Predictions of a model fitted to DFT for materials that may not exist (not first-principles results).

ML-r2SCAN+rVV10 gives Ag2Sc2P2Zn (I4/mmm) an interband ε2 averaged over 800–2500 nm of 16.
ML-r2SCAN gives Ba5Ga3Bi3Rh9 (I4/mmm) an interband ε2 averaged over 800–2500 nm of 26.
ML-r2SCAN predicts that monoclinic La₈RuGa₂ (C2/m, no. 12) has an interband ε2 averaged over 800–2500 nm of 48.
ML-r2SCAN predicts that cubic Rh₂CuO (Fm3̄m, no. 225) has an interband ε2 averaged over 800–2500 nm of 37.
ML-r2SCAN gives hexagonal La₁₈Pd₂Pt₃Rh (P6₃mc, no. 186) an interband ε2 averaged over 800–2500 nm of 51.
ML-r2SCAN gives tetragonal ZrFeRh₆ (P4/mmm, no. 123) an interband ε2 averaged over 800–2500 nm of 66.
ML-r2SCAN predicts that trigonal LaAu₂ZnAl₂ (P3̄m1, no. 164) has an interband ε2 averaged over 800–2500 nm of 30.
ML-r2SCAN predicts that monoclinic Y₆Ni₂PTe₃ (C2/m, no. 12) has an interband ε2 averaged over 800–2500 nm of 16.
ML-r2SCAN gives orthorhombic MnW₂Th₄ (Immm, no. 71) an interband ε2 averaged over 800–2500 nm of 58.
ML-r2SCAN gives orthorhombic MnGaB (Cmcm, no. 63) an interband ε2 averaged over 800–2500 nm of 26.
ML-r2SCAN gives tetragonal MgAl (P4/mmm, no. 123) an interband ε2 averaged over 800–2500 nm of 25.
ML-r2SCAN predicts that Ca4SnIn12 (Im-3m) has an interband ε2 averaged over 800–2500 nm of 68.
ML-r2SCAN predicts that trigonal YMgInSn (P3m1, no. 156) has an interband ε2 averaged over 800–2500 nm of 29.
ML-r2SCAN predicts that orthorhombic YCu₂ (Imma, no. 74) has an interband ε2 averaged over 800–2500 nm of 49.
ML-r2SCAN predicts that orthorhombic Mn₃Ni (Cmcm, no. 63) has an interband ε2 averaged over 800–2500 nm of 29.
ML-r2SCAN gives tetragonal Ag₃PdSe₄ (I4̄2m, no. 121) an interband ε2 averaged over 800–2500 nm of 24.